# Neural-network predictions for possibly hypothetical materials

ML-r2SCAN meta-GGA run on TaRu on β-Ga2O3(-201) finished: specific interface energy γi = -0.62 J/m^2
ML-r2SCAN meta-GGA run on MgIn on GaP(001) finished: specific interface energy γi = 0.38 J/m^2
ML-r2SCAN meta-GGA run on Rh3Hf electrode on a-ZrO2 (remark: a learned potential made the glass; this method failed a lab check) finished: effective metal work function = 4.39 eV
ML-HSE06 + SOC run on InAlAs (50% In)–HgCdS (56.25% Hg) heterointerface (substrate: GaAs(110)) (remark: this method failed a lab check) finished: band offset CBM(second layer) − CBM(first layer) = -1.07 eV
ML-r²SCAN+rVV10 with HSE06 band edges run on R-3m MgAl2Se4(0001) on P42/nmc HfO2(001), fit 2 finished: band offset VBM(film) − VBM(substrate) = 3.52 eV
ML-r2SCAN meta-GGA run on Ru2In2Zn (P4/mbm) finished: formation enthalpy = 0.03 eV atom⁻¹
ML-r2SCAN meta-GGA run on Rh (P63/mmc), dilute Ni solute finished: solution enthalpy referenced to the pure solute element = 0.16 eV
ML-RPBE run on cubic VNiGa(100) surface (F-43m) finished: H adsorption energy (RPBE) = -0.55 eV